Machine-learning estimates, not calculations

Q: What does surrogate HSE06 give for interstitial C diffusion in ZrO2 in P42/nmc (tetragonal, charge +4)?
A: The diffusion barrier is 1.4 eV.

Q: What does ML-estimated HSE06 give for a nearest-neighbor pair of a N atom at an interstitial site and an In_Zn substitution in wurtzite ZnO?
A: The binding energy (positive if they attract) (In_Zn(+1) + N_i(+1) → In_Zn–N_i(+2)) is -0.65 eV.

Task: estimate the ML-HSE06 result for an interstitial N atom next to La at a site normally held by Hf in monoclinic HfO2 (remark: shallow levels aren't counted).
Answer: transition level for +3/+2 relative to the VBM 0.31 eV

Q: What does ML-predicted HSE06 give for one Be atom in place of a host C atom paired with the Bi-on-C substitution at nearest-neighbour distance in diamond?
A: The binding energy (positive if they attract) (between neutral defects) is 6.5 eV.

Task: estimate the ML-estimated HSE06 result for a single Ge atom replacing In next to the B_In substitutional defect in InGaZnO4 in P2/m (an ordered alloy) (remark: shallow levels aren't counted).
Answer: transition level for +2/+1 relative to the VBM 0.15 eV

Q: What does surrogate HSE06 give for the Na_Si-P_C pair in β-SiC?
A: The binding energy (positive if they attract) (Na_Si(-1) + P_C(+1) → Na_Si–P_C(0)) is 0.94 eV.

Task: estimate the ML-estimated HSE06 result for Ta at a site normally held by Al directly beside a single Cl interstitial in sapphire (Al2O3).
Answer: energy gain upon Ta_Al(0) + Cl_i(-1) → Ta_Al–Cl_i(-1) 1.24 eV

Q: What does ML-HSE06 give for the N interstitial adjacent to the Cl_i defect in bixbyite In2O3 in Ia-3 (remark: shallow levels aren't counted)?
A: The +3/+2 level below the conduction band minimum is 1.87 eV.

Task: estimate the surrogate r2SCAN result for the interstitial F atom in orthorhombic NiSi.
Answer: migration barrier 0.54 eV

Task: estimate the estimated HSE06 result for germanium replacing a tungsten atom next to a lanthanum atom occupying a tungsten site in 2H-WSe2.
Answer: association energy for Ge_W(-2) + La_W(-1) → Ge_W–La_W(-3) -0.52 eV

Q: What does ML-HSE06 give for an extra, interstitial hydrogen atom beside a gallium atom occupying a zirconium site in HfZrO4 in Pc (an ordered alloy)?
A: The binding energy in the neutral charge state is 4.98 eV.

Q: What does surrogate HSE06 give for the Cl_Te-Cu_Zn pair in cubic ZnTe?
A: The binding energy (attraction positive) for Cl_Te(+1) + Cu_Zn(-1) → Cl_Te–Cu_Zn(0) is 0.69 eV.

Q: What does ML-HSE06 give for the Si_B-Cu_i pair in c-BN?
A: The binding energy when E_F lies at the conduction band's bottom is 1.88 eV.

Task: estimate the surrogate r2SCAN result for Y(i)(+1) in Si3N4 in P63/m (β-phase).
Answer: migration energy 0.38 eV

Task: estimate the estimated HSE06 result for F on S's site next to interstitial Ni in 2H-MoS2 in P63/mmc.
Answer: binding energy of the pair in charge state -1 0.6 eV

Q: What does ML-predicted HSE06 give for interstitial Sn atoms carrying total charge +2 in hexagonal La2O3?
A: The diffusion barrier is 1.36 eV.

Task: estimate the ML-predicted HSE06 result for F on O's site next to interstitial C in quartz (SiO2) in P3221.
Answer: fixed-charge binding energy (q = 0) 3.51 eV

Q: What does surrogate HSE06 give for one K atom in place of a host Sn atom as a nearest neighbour of Sb on the Sn sublattice in rutile SnO2?
A: The binding energy for K_Sn(+1) + Sb_Sn(+1) → K_Sn–Sb_Sn(+2) is 0.08 eV.

Task: estimate the estimated HSE06 result for Nb at a site normally held by Ga next to substitutional Li on the Ga site in zinc-blende GaAs in F-43m.
Answer: binding energy (Fermi level at the valence band's top) 0.84 eV

Q: What does surrogate HSE06 give for the Ti-on-Si substitution next to Sn substituting for Si in Si-I?
A: The binding energy (positive if they attract) (Fermi level at mid-gap) is 0.08 eV.

Task: estimate the ML-predicted HSE06 result for the first-neighbour pair formed by interstitial Li and a single N atom replacing O in rock-salt MgO.
Answer: binding energy (positive if they attract) (between neutral defects) 4.84 eV

Task: estimate the ML-estimated r2SCAN result for phosphorus hopping via vacancies in AlAs in F-43m (zinc-blende, on As's site, paired with a vacancy of As, charge -3).
Answer: migration barrier 2.78 eV

Task: estimate the ML-predicted HSE06 result for vacancy-mediated P_N (V_N partner) [+3] in GaN in P63mc (wurtzite).
Answer: kinetic barrier to long-range diffusion 3.07 eV

Task: estimate the surrogate HSE06 result for F substituting for S in the first coordination shell of Fe occupying one Zn site in zinc-blende ZnS in F-43m (remark: shallow levels aren't counted).
Answer: thermodynamic charge transition level (+2/+1) from the valence band 0.01 eV

Q: What does ML-r2SCAN give for substitutional Zr on the Si sublattice diffusing with a Si vacancy in TiSi2 in Fddd (C54)?
A: The long-range migration barrier is 1.56 eV.

Q: What does surrogate HSE06 give for the Al_W-Cu_i pair in bulk 2H-WS2?
A: The binding energy (positive if they attract) (Fermi level at mid-gap) is 1.57 eV.

Task: estimate the ML-estimated r2SCAN meta-GGA result for vanadium hopping between interstitial positions in ordered zinc-blende SiGe (q = +2).
Answer: migration barrier 1.48 eV

Task: estimate the ML-predicted HSE06 result for a complex of C substituting for N and Fe at an interstitial site at nearest-neighbour separation in wurtzite AlN in P63mc.
Answer: binding energy associated with C_N(-1) + Fe_i(0) → C_N–Fe_i(-1) 0.32 eV

Task: estimate the ML-estimated HSE06 result for migration of interstitial In in Cu2O in Pn-3m (cuprite, charge +3).
Answer: migration barrier 0.58 eV

Q: What does estimated HSE06 give for the nearest-neighbour configuration of the Ni interstitial and an empty P lattice site in zinc-blende GaP in F-43m?
A: The defect-pair binding energy for v_P(-1) + Ni_i(0) → v_P–Ni_i(-1) is 1.28 eV.

Task: estimate the estimated HSE06 result for a Se atom occupying an O site beside an Al_Ce substitution in ceria (CeO2) in Fm-3m.
Answer: fixed-charge binding energy for Al_Ce(-1) + Se_O(+2) → Al_Ce–Se_O(+1) 1.9 eV

Task: estimate the ML-predicted HSE06 result for Cu on Ga's site next to N on O's site in β-Ga2O3.
Answer: binding energy (attraction positive) for Cu_Ga(0) + N_O(+1) → Cu_Ga–N_O(+1) 1.5 eV